| Crystal | Symmetry | System | Functional | Remark | Result |
|---|---|---|---|---|---|
| Ga3La4 | R-3, no. 148 | (0001)-oriented surface | ML-r²SCAN+rVV10 | - | γ_surf 0.99 J/m2 |
| stack of two TaHf2TeSe monolayers | - | - | ML-r²SCAN+rVV10 | this method failed a lab check | W_sep 0.466 J/m2 |
| monolayer BiOBr on TaS2 | - | - | ML-r²SCAN+rVV10 with HSE06 band edges | this method failed a lab check | n-type Schottky barrier 1.23 eV |
| amorphous 56.2La2O3-43.8SiO2 (mol%) | - | - | ML-r²SCAN+rVV10 | a learned potential made the glass | volumetric mass density 5.49 g/cm3 |